Surrogate-model predictions

crystal, functional, remark, work of separation [J/m²]
Ti3AlN (100) [Pm-3m]/GaAs (100) [F-43m] interface, ML-predicted r²SCAN+rVV10, this method failed a lab check: work of separation, 2.85
Nb3B4 (001) [Immm]/AlInAs2 (112) [P-4m2] [zincblende (110)] interface, ML-predicted r²SCAN+rVV10, this method failed a lab check: work of separation, 2.61
Ti2InN (0001) [P63/mmc]/Bi2GeO5 (100) [Cmc21] interface, ML-predicted r²SCAN+rVV10, this method failed a lab check: work of separation, 4.69
P4/nmm ZrSiSe(001) on I4/mcm Hf2Si(101), ML-predicted r²SCAN+rVV10, -, 1.52
Ta4AlC3 (0001) [P63/mmc]/Ta2Te3 (20-1) [C2/m] interface, ML-predicted r²SCAN+rVV10, -, 1.57
Mg (10-10) [P63/mmc]/YAlO3 (100) [Pnma] interface, ML-predicted r²SCAN+rVV10, this method failed a lab check: work of separation, 1.27
TaNi3 (010) [Pmmn]/GaSb (110) [F-43m] interface, ML-predicted r²SCAN+rVV10, this method failed a lab check: work of separation, 2.94
NiSi2 (110) [Fm-3m]/CuRhO2 (10-14) [R-3m] interface, ML-predicted r²SCAN+rVV10, this method failed a lab check: work of separation, 2.85
CaMg2As2 (0001) [P-3m1]/Sc2S3 (001) [Fddd] interface, ML-predicted r²SCAN+rVV10, -, 0.76
ThN (100) [Fm-3m]/TaC (100) [Fm-3m] interface, ML-predicted r²SCAN+rVV10, -, 2.15
ZrGe2 (010) [Cmcm]/ZrCoBi (100) [F-43m] interface, ML-predicted r²SCAN+rVV10, this method failed a lab check: work of separation, 2.91
P-6m2 MoC(10-11) on P63/mmc GaSe(0001), ML-predicted r²SCAN+rVV10, this method failed a lab check: work of separation, 0.8
PbSe (110) [Fm-3m]/Nb2O5 (100) [C2/c] interface, ML-predicted r²SCAN+rVV10, -, 0.44
interface between CoAl (110) and HfSiO4 (101), ML-predicted r²SCAN+rVV10, this method failed a lab check: a work of adhesion's change between two substrates, 1.28
CoSn2 (101) [I4/mcm]/As (0001) [R-3m] interface, ML-predicted r²SCAN+rVV10, -, 0.72
YGe (010) [Cmcm]/AuSn4 (010) [Ccce] interface, ML-predicted r²SCAN+rVV10, -, 1.61
YCu5 (10-10) [P6/mmm]/NaCl (100) [Fm-3m] interface, ML-predicted r²SCAN+rVV10, this method failed a lab check: work of separation, 0.55
Mo2B (001) [I4/mcm]/VNi3 (101) [I4/mmm] interface, ML-predicted r²SCAN+rVV10, -, 5.27
ScTaO4 (010) [P2/c]/CsAuCl3 (112) [I4/mmm] interface, ML-predicted r²SCAN+rVV10, -, 0.36
R-3m MgAl2Se4(0001) on I-42d CuGaSe2(101), ML-predicted r²SCAN+rVV10, -, 0.19
Nb (100) [Im-3m]/CaCl2 (100) [Pnnm] interface, ML-predicted r²SCAN+rVV10, this method failed a lab check: work of separation, 0.65
Co2MnSi (110) [Fm-3m]/SrF2 (110) [Fm-3m] interface, ML-predicted r²SCAN+rVV10, this method failed a lab check: work of separation, 0.67
Ti3AlC (100) [Pm-3m]/LuPd (100) [Pm-3m] interface, ML-predicted r²SCAN+rVV10, -, 3.12
Cu3TaSe4 (100) [P-43m]/MgGeP2 (001) [I-42d] interface, ML-predicted r²SCAN+rVV10, -, 0.78